Predictions of a model fitted to DFT for known or invented materials:

| crystal | space group | system | theory | result |
|---|---|---|---|---|
| FePdAl intermetallic | Pnma | (210) surface plane | ML-RPBE | CO adsorption energy (RPBE) -1.1 eV |
| SnGeMoS₇(100) surface | P2₁2₁2₁ | - | ML-r2SCAN | DFT-r2SCAN adsorption energy of atomic hydrogen 0.0 eV |
| Rh6AuIn5 | Cmmm | (010) surface | ML-r2SCAN | DFT-r2SCAN adsorption energy of atomic hydrogen -0.5 eV |
| MgCoSiPt₈Rh₂(103) surface | P4/mmm | - | ML-RPBE | O adsorption energy (RPBE) 0.3 eV |
| ordered Ba₀.₅Sr₀.₅Sn₃O₄(311̄) surface | C2/m | - | an ML model of the study of adsorption in HSE06 (starting from r2SCAN+rVV10's structures) | adsorption energy E_ads of CO calculated with the HSE06 hybrid functional -0.3 eV |
| Zr4Ni2B | Fd-3m | (111) surface | ML-r2SCAN | DFT-r2SCAN adsorption energy of atomic hydrogen -1.2 eV |
| La₁₅Zr₁₆Sc₅Ga₄₀ intermetallic | P3̄m1 | (0001) surface plane | ML-RPBE | O adsorption energy (RPBE) -2.0 eV |
| Ca₄Hf₂SiSO₉(010) surface | P2₁2₁2₁ | - | an ML model of the study of adsorption in HSE06+D4 (starting from r2SCAN's structures) | HSE06-D4 adsorption energy of NH₃ -1.4 eV |
| ordered Hf₁.₂Ti₁.₈Ga₂N(201) surface | Pnma | - | ML-RPBE | OH adsorption energy (RPBE) -2.1 eV |
| titanium tin arsenide (Ti₂SnAs₃) | P4̄m2 | (001) surface plane | ML-RPBE | H adsorption energy (RPBE) -0.1 eV |
| molybdenum telluride (Mo₃Te₅) | P6₃/mmc | (112̄3) surface plane | an ML model of the study of adsorption in HSE06 (starting from r2SCAN's structures) | HSE06 adsorption energy of O 0.8 eV |
| NaCoTe2 | R-3m | (10-14) surface | ML-RPBE | CO adsorption energy (RPBE) -0.8 eV |